ML-DFT-r2SCAN predicts that amorphous 42.9SiO2-44.1MgO-13Al2O3 (mol%) (remark: a learned potential made the glass) has a formation energy of -2.97 eV per atom.
ML-DFT-r2SCAN predicts that a dilute Y impurity in cubic V (Im-3m, cubic) has a solution energy relative to the elemental solute of 2.64 eV.
ML-DFT-r2SCAN gives orthorhombic TaCo3B2 (tantalum cobalt boride) (Imma, orthorhombic) an enthalpy of formation of -0.39 eV per atom.
ML-r2SCAN+rVV10 gives monoclinic Sn2N2S6 (Pc, monoclinic) (at a temperature of 300 K) a phonon thermal conductivity of the isotopically pure crystal of 0.64 W/(m·K).
ML-DFT-HSE06 predicts that monoclinic CsV6InS2O23 (P2/m, monoclinic) has an estimated electronic band gap of 3.32 eV.
ML-r2SCAN+rVV10 with HSE06 band edges predicts that In (001) deposited on Sr3Ti2O7 (001) (remark: this method failed a lab check) has an n-type barrier height of 0.40 eV.
ML-DFT-r2SCAN gives the (110) surface plane of monoclinic Y3Co2Ge4 (yttrium cobalt germanide) (C2/m, monoclinic) a workfunction of 3.19 eV.
ML-DFT-r2SCAN predicts that Ca3Al2Si9Ni25 (P3m1) has an enthalpy of formation of -0.49 eV per atom.
ML-DD-r2SCANH with spin-orbit coupling gives Y2ThO5 (Pnma) an estimated electronic band gap of 5.95 eV.
ML-r2SCAN+rVV10 predicts that monoclinic Ni4SbAs7 (Pm, monoclinic) has an ωp of 3.48 eV.
ML-r2SCAN with HSE06's shift predicts that amorphous 63.5TiO2-26.5BaO-5.8Nb2O5-4.2SiO2 (mol%) (remark: a learned potential made the glass; this method failed a lab check) has an estimated Tauc optical gap of 4.33 eV.
ML-r2SCAN with HSE06 band edges predicts that antisite indium on the oxygen sublattice (In_O) in monoclinic AgInO2 (silver indium oxide) (Cc, monoclinic) (remark: further charges may be stable) has a (0/+) CTL above the VBM of 1.08 eV.
ML-DFT-r2SCAN gives Al3Pb deposited on ZrO2, with 4.5 O/nm² at the interface (remark: a learned potential made the glass) a work of adhesion Wad for rigid separation of 3.03 J/m^2.
ML-r2SCAN+rVV10 predicts that a-Si49Ge21Se30 (remark: a learned potential made the glass) has a dens. of 3.71 g/cm^3.
ML-DFT-r2SCAN predicts that amorphous SiO2/HfO2 with an oxide layer of 50% Ti and 50% U (remark: a learned potential made the glass; this method failed a lab check; the HfO2 is largely crystalline) has a ΔVth of -0.208 V.
ML-DFT-r2SCAN gives the (011) surface plane of triclinic CaWO3 (calcium tungsten oxide) (P-1, triclinic) a specific surface energy of 1.16 J/m^2.